Machine-learning estimates.

Q: What does an ML model of the study of adsorption in HSE06 (starting from r²SCAN's structures) give for the (10-11) surface of La2Cr3Fe5SiAg (P-6m2)?
A: The CO adsorption energy (HSE06) is -2.32 eV.

Task: estimate the ML-DFT (r2SCAN) result for a VMnIr₂(111) slab (No. 123).
Answer: CO adsorption energy (r2SCAN) -2.13 eV